A fitted model's guesses:

## monoclinic YSbP4 (space group P21/m)
ML-r²SCAN results
polaron binding energy for electrons: 5 meV

## Na4PbO4 (space group P21/c)
ML-r²SCAN results
polaron binding energy for electrons: 100 meV

## tetragonal Na5Tb4Si4O16F (space group I-4)
ML-r²SCAN results
polaron binding energy for electrons: 168 meV

## Pr2O2(SeO4) (space group Ccce)
ML-r²SCAN results
polaron binding energy for electrons: 144 meV

## ZnSc2NH2Br (space group P-1)
ML-r²SCAN+rVV10 and r²SCAN results
polaron binding energy for electrons: 71 meV

## tetragonal Sr2Tb3NdTe2Se6 (space group P-42m)
ML-r²SCAN+rVV10 and r²SCAN results
polaron binding energy for electrons: 32 meV

## tetragonal Li2SiN2 (space group I4/mmm)
ML-r²SCAN results
polaron binding energy for electrons: 133 meV

## CdH2 (space group Fm-3m)
ML-r²SCAN results
polaron binding energy for electrons: 66 meV